Learned estimates of DFT results for materials that may not exist (not simulated directly)

formula & symmetry & method & result \\
\hline
TaMoPt$_{14}$ & P4/mmm, #123 & ML-r2SCAN meta-GGA & mean atomic volume 15.4 Å³ per atom \\
RbCrUO$_{6}$ & P2$_{1}$/c, #14 & ML-r²SCAN+U shifted to the HSE06 gap & direct optical absorption coefficient α at λ = 589 nm 0.0 per μm \\
Rb$_{3}$Al$_{2}$Cl$_{9}$ & P321, #150 & ML-r²SCAN+rVV10 & electron density-of-states effective mass 0.43 m_0 \\
CuAgFeGa & F-43m, #216 & ML-r2SCAN meta-GGA & dip position in the reflection spectrum 469 nm \\
junction between Cd$_{0.9375}$Zn$_{0.0625}$Te and Hg$_{0.3125}$Mg$_{0.6875}$Se$_{0.3125}$Te$_{0.6875}$ grown on Zn$_{0.1875}$Cd$_{0.8125}$Te(001) & - & ML-HSE06 with spin–orbit coupling & predicted energy gap of the second layer 1.51 eV \\
TaCu$_{3}$Sb$_{2}$ & P3m1, #156 & ML-r2SCAN meta-GGA & bulk modulus of elasticity 105 GPa \\
thallium niobate (TlNbO$_{3}$) & R-3, #148 & ML-r²SCAN+rVV10 shifted to the HSE06 gap & n$_{⊥c}$ (λ = 589 nm) 2.33 \\
Ba$_{2}$Cu$_{5}$Zn$_{12}$ & R-3m, #166 & ML-r2SCAN meta-GGA & interband ε$_{2}$ at 0.75 eV 80 \\